ML estimates for materials that may not exist (not calculations):

monoclinic Ca2Hf3O8 in C2/m, silicon at an interstitial site; an ML model of the study of a defect (r2SCAN, against HSE06's band edges) (remark: further charges may be stable); defect formation energy (DFE) with EF at the center of the band gap, under defect-favoring growth conditions: -0.26 eV
Sc3Ge2Mo2OsC in P21/m, (101) surface; ML-RPBE; RPBE adsorption energy of H: -1.02 eV
trigonal BaCu2SnS4 (copper barium tin sulfide) in P3121, cobalt-for-tin substitution; ML-HSE (remark: further charges may be stable); acceptor level (0/-) above Ev: 0.24 eV
a-PbSiOx (Pb:Si = 87:13); ML-r2SCAN+rVV10 (remark: a learned potential made the glass); density ρ: 7.63 g/cc
a-Mg0.56Si0.36Ta0.08Ox; an ML model of a learned potential; density ρ: 3.35 g/cc
Bi impurity in HCP Co at T = 800 K; ML-r²SCAN; free energy of grain boundary segregation: -0.95 eV
ML MoSSe (S side down) in contact with Pb(111); ML-r2SCAN+rVV10 with HSE06 band edges (remark: this method failed a lab check); n-type SBH: 0.24 eV
SrSnAsF in P4/nmm; ML-r2SCAN+rVV10; formation energy from the elements: -1.96 eV per atom
V5B2P in I4/mcm; ML-r²SCAN; formation energy from the elements: -0.86 eV per atom
cubic GaCu in Pm-3m, interstitial copper (Cu(i)) diffusion, path: the easiest; ML-r2SCAN on a learned potential's paths; migration energy: 0.05 eV
monoclinic C3H12BO in C2/m; ML-r2SCAN+rVV10; formation energy from the elements: -0.34 eV per atom
CaWO4(001) on a Co2FeGa(110) substrate; ML-r2SCAN+rVV10 (remark: this method failed a lab check); work of separation per unit area: 0.98 J/m2
rhombohedral Cs2BaW2O8 in R-3m; ML-r2SCAN+rVV10; modulus of elasticity in shear: 13.8 GPa
monoclinic K5Cd2Te5 in C2/m, (131) surface plane; ML-r2SCAN+rVV10; E_surf: 0.30 J/m2
C in P63/mmc, dilute Si solute; ML-r2SCAN+rVV10; ΔH_sol (elemental solute reference): 4.62 eV
Ni–Fe–P metallic glass (68 at.% Ni, 20 at.% Fe and 12 at.% P); ML-r²SCAN (remark: a learned potential made the glass); formation energy: -0.11 eV per atom
tetragonal VSb3P in I4/mcm, (110) surface plane; ML-r²SCAN; O adsorption energy (r2SCAN): -0.04 eV
tetragonal MgRhPd6 in P4/mmm; ML-r²SCAN; plasma frequency: 4.55 eV
triclinic SrSc2(SeO3)4 in P-1, fluorine-for-oxygen substitution; ML-HSE (remark: further charges may be stable); donor level (+/0) above Ev: 2.89 eV
a-Y–Sb–Te (6 at.% Y, 13 at.% Sb and 81 at.% Te); ML-r2SCAN+rVV10 (remark: a learned potential made the glass); elastic modulus (E): 21.1 GPa
cubic Sn (tin) in Fd-3m, dilute limit of Cr doping; ML-r²SCAN; ΔH_sol (elemental solute reference): 1.82 eV
tetragonal C3Ge10S9NaO5 in P-4m2; ML-r2SCAN+rVV10; modulus of elasticity in shear: 20.1 GPa
monoclinic Mn5Al in P2/m, (10-2) surface plane; ML-r²SCAN; work function φ: 4.06 eV
monoclinic Na2MgSn2Se6 in C2/m; ML-HSEsol; formation energy from the elements: -0.88 eV per atom
junction between β-AlIn0.25Ga0.75O3 and β-In0.25Ga1.75O3 on β-AlGaO3(001); an ML model of a dielectric-dependent hybrid + SOC (remark: this method failed a lab check); conduction band discontinuity ΔEc (positive if higher in β-In0.25Ga1.75O3): -0.75 eV
film of Fe(110) on Li2AgSb(110), lattice match 2; ML-r2SCAN+rVV10 with HSE06 band edges (remark: this method failed a lab check); n-type SBH: 0.66 eV
orthorhombic Rb3Fe2GaO6 in P2221; ML-r²SCAN; clamped-ion permittivity ε∞ computed with the r2SCAN functional: 3.48
orthorhombic CdMgI4 in Pnma; ML-r2SCAN+rVV10; estimated band-gap energy: 3.06 eV
orthorhombic CsNaNbOF5 in Pbcn; ML-r²SCAN; me*: 32 m_e
Ba2YFe3O8 in P4/mmm; ML-r2SCAN+U (remark: without LO-TO splitting); highest phonon wavenumber at q = 0 (without LO–TO splitting): 678 cm⁻¹
junction between In0.9375Al0.0625P and In0.8125Ga0.1875As on GaAs0.3125Sb0.6875(001); ML-HSE06 + SOC (remark: this method failed a lab check); conduction band discontinuity ΔEc (positive if higher in In0.8125Ga0.1875As): -0.53 eV
monoclinic KGeBS4 in P21, germanium-on-sulfur antisite; ML-r2SCAN with HSE06 band edges (remark: further charges may be stable); donor level (+/0) above Ev: 1.47 eV